# A fitted model's guesses for real and hypothetical materials (not simulated directly)

compound, space group, theory, volume-normalized absorption cross section of a small nanosphere in water (400–700 nm) [μm²/μm³]
Ti6Zn2CoRh2, I-42m, ML-r2SCAN meta-GGA, 12.4
Sc7Mo4N12, "Cmcm, orthorhombic", ML-r2SCAN meta-GGA, 11.8
Mg2Ge4B2PdPt3, Cmmm, ML-r2SCAN meta-GGA, 14.1
Y5ScMg6, "Cmmm, orthorhombic", ML-r2SCAN meta-GGA, 20.5
Ti8FeAu3, "P4/mmm, tetragonal", ML-r2SCAN meta-GGA, 13.2
Sr2MgTi2Ag5Pd4, "I4/mmm, tetragonal", ML-r2SCAN meta-GGA, 21.3
TiHg3S4, "P6_3/mmc, hexagonal", ML-r2SCAN meta-GGA, 13.4
Sr3Zn4In2, "C2/m, monoclinic", ML-r2SCAN meta-GGA, 29.0
HfZn7As2, "Pccm, orthorhombic", ML-r2SCAN meta-GGA, 9.5
Rh6NiSn2, "P-62m, hexagonal", ML-r2SCAN meta-GGA, 14.1
Ce9Al2Zn6In3AgAu6, "Amm2, orthorhombic", ML-r2SCAN meta-GGA, 18.6
NiPt2Si, P4mm, ML-r2SCAN meta-GGA, 17.4
Sc6GeSe5, "C2/m, monoclinic", ML-r2SCAN meta-GGA, 16.2
CoVMo, "Cmme, orthorhombic", ML-r2SCAN meta-GGA, 8.45
MoCrB2, "I-4m2, tetragonal", ML-r2SCAN meta-GGA, 11.8
Mn2Zn15Ir16Rh7, C2, ML-r2SCAN meta-GGA, 13.1